Estimated by a model fitted to DFT

compound & functional & work of separation [J/m2] \\
\hline
P6/mmm TaB2(10-11) on P-6m2 ZrTe(10-11) & estimated r2SCAN+rVV10 & 2.44 \\
Im$\bar{3}$m W(110) with a Pm$\bar{3}$m Ba$_3$SnO(111) overlayer & estimated r2SCAN+rVV10 & 2.25 \\